{"compound": "TaKCl6", "space_group": "R-3", "method": "ML-r2SCAN+rVV10", "electron band mass [m_e]": 3.4}
{"compound": "LaBaBS4", "space_group": "P2_1/m", "method": "ML-r2SCAN", "electron band mass [m_e]": 0.98}
{"compound": "HfSi7Ge14C2O48", "space_group": "Ibam", "method": "ML-r2SCAN+rVV10", "electron band mass [m_e]": 0.50}
{"compound": "La2SnO4", "space_group": "C2/c", "method": "ML-r2SCAN+rVV10", "electron band mass [m_e]": 1.04}
{"compound": "TaBO4", "space_group": "Cm", "method": "ML-r2SCAN+rVV10", "electron band mass [m_e]": 1.55}
{"compound": "C6H10Ba2O12S2", "space_group": "Pmmm", "method": "ML-r2SCAN+rVV10", "electron band mass [m_e]": 4.4}
{"compound": "CaGe4Se5", "space_group": "P222_1", "method": "ML-r2SCAN+rVV10", "electron band mass [m_e]": 0.37}
{"compound": "Ga6H5N3", "space_group": "P21/m", "method": "ML-r2SCAN+rVV10", "electron band mass [m_e]": 0.63}